Values estimated by a neural network for real and hypothetical materials (not simulated directly):

| Compound | Symmetry | Functional | Zero-point energy correction [meV/atom] |
|---|---|---|---|
| CaBa2O4 | #3 | ML-r2SCAN+U | 43.5 |